Machine-learning estimates

ML-r²SCAN+SOC gives AtCl2HK4 in P2/m a spin-splitting coefficient α_CB of 0.0000 eV Å.

ML-r²SCAN+SOC predicts that GeOS in I212121 has a spin-splitting coefficient α_CB of 0.0594 eV Å.

ML-r²SCAN+SOC gives NaCs2SbCl6 in P21/c a spin-splitting coefficient α_CB of 0.0000 eV Å.

ML-r²SCAN+SOC predicts that Li3OBr (lithium oxybromide) in Pm-3m has a spin-splitting coefficient α_CB of 0.0000 eV Å.